Properties predicted by machine learning for real and hypothetical materials (not calculations).

When CsAuSiS3 (space group C2/m) is calculated with ML-r²SCAN+rVV10, the hole effective mass m$_{p}$* is 1.23 m_e.

When triclinic MnNpO$_{6}$W (space group P1, #1) is calculated with ML-r²SCAN+U, the hole effective mass m$_{p}$* is 9.0 m_e.

When orthorhombic CdCs$_{3}$O$_{8}$V$_{2}$ (space group Cmc2$_{1}$, #36) is calculated with ML-r2SCAN, the hole effective mass m$_{p}$* is 8.4 m_e.

We ran ML-r²SCAN+U on cubic CrF$_{6}$Y (space group Fm$\bar{3}$m, #225) and found that its hole effective mass m$_{p}$* is 11.2 m_e.

We ran ML-r²SCAN+rVV10 on cubic F$_{6}$RhTl$_{3}$ (space group I2$_{1}$3, #199) and found that its hole effective mass m$_{p}$* is 9.5 m_e.

When monoclinic HfMg$_{2}$N$_{4}$Sn (space group P2/m, #10) is calculated with ML-r2SCAN, the hole effective mass m$_{p}$* is 0.93 m_e.

We ran ML-r²SCAN+U+rVV10 on trigonal Cl$_{6}$HfNi (space group P$\bar{3}$1c, #163) and found that its hole effective mass m$_{p}$* is 6.5 m_e.

We ran ML-r²SCAN+rVV10 on LaBr2Cl (space group C2/m) and found that its hole effective mass m$_{p}$* is 1.98 m_e.

When monoclinic Cs$_{2}$Hg$_{2}$STe$_{2}$ (space group C2/m, #12) is calculated with ML-r²SCAN+rVV10, the hole effective mass m$_{p}$* is 0.75 m_e.

We ran ML-r²SCAN+rVV10 on triclinic Ag$_{5}$AlS$_{2}$Se$_{6}$Sn$_{2}$ (space group P$\bar{1}$, #2) and found that its hole effective mass m$_{p}$* is 1.29 m_e.

We ran ML-r²SCAN+U+rVV10 on Na5Mn2GaF12 (space group P-1) and found that its hole effective mass m$_{p}$* is 17.3 m_e.

When NaLiTePb2Se2 (space group P-1) is calculated with ML-r²SCAN+rVV10, the hole effective mass m$_{p}$* is 0.53 m_e.

We ran ML-r²SCAN+rVV10 on orthorhombic CuMgRbS$_{2}$ (space group Cmme, #67) and found that its hole effective mass m$_{p}$* is 1.29 m_e.

When hexagonal CsH$_{4}$N$_{2}$Rb (space group P6$_{2}$22, #180) is calculated with ML-r2SCAN, the hole effective mass m$_{p}$* is 4.5 m_e.

We ran ML-r²SCAN+rVV10 on Rb2LiBP2 (space group C2/m, monoclinic) and found that its hole effective mass m$_{p}$* is 1.48 m_e.

When NaTmSiO4 (space group Pnma) is calculated with ML-r2SCAN, the hole effective mass m$_{p}$* is 3.4 m_e.

When triclinic HNi$_{2}$O$_{6}$Te (space group P1, #1) is calculated with ML-r²SCAN+U, the hole effective mass m$_{p}$* is 4.9 m_e.

We ran ML-r2SCAN on Sr2AgReO6 (space group P21/c) and found that its hole effective mass m$_{p}$* is 2.09 m_e.

When orthorhombic Ba$_{3}$F$_{10}$Zr (space group Cmcm, #63) is calculated with ML-r2SCAN, the hole effective mass m$_{p}$* is 14.8 m_e.

When monoclinic RaN$_{2}$O$_{4}$·H$_{2}$O (space group C2/m, #12) is calculated with ML-r2SCAN, the hole effective mass m$_{p}$* is 6.1 m_e.

We ran ML-r²SCAN+rVV10 on monoclinic C$_{3}$H$_{12}$AlN (space group P2$_{1}$/c, #14) and found that its hole effective mass m$_{p}$* is 6.8 m_e.

We ran ML-r2SCAN on trigonal GeO$_{6}$Sb$_{3}$ (space group P31m, #157) and found that its hole effective mass m$_{p}$* is 2.98 m_e.

When PdP2O6 (space group P-31m) is calculated with ML-r2SCAN, the hole effective mass m$_{p}$* is 4.0 m_e.

We ran ML-r²SCAN+rVV10 on triclinic BaFH$_{13}$N$_{13}$O$_{4}$ (space group P$\bar{1}$, #2) and found that its hole effective mass m$_{p}$* is 17.2 m_e.